Task: estimate the ML-r2SCAN+rVV10 result for bilayer KAl(OH)4 (remark: this method failed a lab check).
Answer: work of separation 0.47 J/m²

Q: What does ML-r2SCAN+rVV10 give for bilayer MnNiSe4 (remark: this method failed a lab check)?
A: The work of separation is 0.41 J/m².

Task: estimate the ML-r2SCAN+rVV10 result for bilayer Ni2SbAs2 (remark: this method failed a lab check).
Answer: work of separation 0.49 J/m²

Task: estimate the ML-r2SCAN+rVV10 result for bilayer TlOBr (remark: this method failed a lab check).
Answer: work of separation 0.25 J/m²

Q: What does ML-r2SCAN+rVV10 give for bilayer PbO (remark: this method failed a lab check)?
A: The work of separation is 0.35 J/m².

Q: What does ML-r2SCAN+rVV10 give for bilayer In3Cl4 (remark: this method failed a lab check)?
A: The work of separation is 0.26 J/m².

Q: What does ML-r2SCAN+rVV10 give for bilayer TaTcSe4 (remark: this method failed a lab check)?
A: The work of separation is 0.35 J/m².

Q: What does ML-r2SCAN+rVV10 give for bilayer Ca3Cu2O4Br2 (remark: this method failed a lab check)?
A: The work of separation is 0.30 J/m².